Surrogate-model predictions

We ran surrogate r2SCAN+rVV10 on Ru(0001) deposited on SrMoO4(112) (remark: this method failed a lab check: a work of adhesion's change between two substrates) and found that its ideal work of separation is 1 J/m^2.
We ran surrogate r2SCAN+rVV10 on P6/mmm MgB2(0001) on C2/c Ta2O5(100) (remark: this method failed a lab check: work of separation) and found that its ideal work of separation is 1.1 J/m^2.